ML-DFT-r2SCAN gives Ca3C3Te in P-6m2 an effective mass of electrons in the (001) plane of 2.0 m₀.
ML-r²SCAN+U predicts that Co4Nd2O9 in #165 has an effective mass of electrons in the (001) plane of 1.7 m₀.
ML-r²SCAN+rVV10 gives Tl2MnGeS4 in I-42m an effective mass of electrons in the (001) plane of 0.5 m₀.
ML-DFT-r2SCAN predicts that BaMoO4 in I41/a has an effective mass of electrons in the (001) plane of 2.3 m₀.
ML-r²SCAN+rVV10 predicts that RbTlHgBr6 in #149 has an effective mass of electrons in the (001) plane of 0.7 m₀.
ML-DFT-r2SCAN predicts that KHSeO4 in #173 has an effective mass of electrons in the (001) plane of 0.7 m₀.
ML-r²SCAN+U gives RbCoO2 in #129 an effective mass of electrons in the (001) plane of 4 m₀.
ML-r²SCAN+rVV10 predicts that KTl2NbS4 in #121 has an effective mass of electrons in the (001) plane of 1.6 m₀.
ML-DFT-r2SCAN gives KInBr2F2 in #123 an effective mass of electrons in the (001) plane of 0.5 m₀.
ML-r²SCAN+U predicts that ZnAl2CrF6 in I4/mmm has an effective mass of electrons in the (001) plane of 0.9 m₀.
ML-DFT-r2SCAN predicts that K3Nb3O6(AcO3)2 in #189 has an effective mass of electrons in the (001) plane of 1.0 m₀.
ML-r²SCAN+rVV10 predicts that Na3Ba3BiP2 in #189 has an effective mass of electrons in the (001) plane of 0.6 m₀.
ML-r²SCAN+rVV10 predicts that SiAs4Se7 in #164 has an effective mass of electrons in the (001) plane of 0.14 m₀.
ML-r²SCAN+rVV10 predicts that Na2InGaS4 in #82 has an effective mass of electrons in the (001) plane of 0.3 m₀.
ML-DFT-r2SCAN gives LiCa3NbO6 in R-3c an effective mass of electrons in the (001) plane of 2.1 m₀.
ML-DFT-r2SCAN gives NaLaAl2O8 in I-4m2 an effective mass of electrons in the (001) plane of 4 m₀.
ML-DFT-r2SCAN predicts that Ba4OCl6 in P42/nmc has an effective mass of electrons in the (001) plane of 0.5 m₀.
ML-r²SCAN+U+rVV10 gives KMgMoCl6 in #163 an effective mass of electrons in the (001) plane of 11 m₀.
ML-r²SCAN+rVV10 gives HoAgTe2 in #113 an effective mass of electrons in the (001) plane of 0.5 m₀.
ML-DFT-r2SCAN gives Mg3GaN3 in #176 an effective mass of electrons in the (001) plane of 0.21 m₀.
ML-r²SCAN+rVV10 predicts that Na3Ca3GaSb4 in P63mc has an effective mass of electrons in the (001) plane of 0.3 m₀.
ML-r²SCAN+rVV10 gives Fr2TeH4Cl2 in #176 an effective mass of electrons in the (001) plane of 1.1 m₀.
ML-DFT-r2SCAN predicts that ThO2 (thorium(IV) oxide) in #125 has an effective mass of electrons in the (001) plane of 1.1 m₀.
ML-DFT-r2SCAN gives K2Li4In2Se4O19 in #88 an effective mass of electrons in the (001) plane of 0.6 m₀.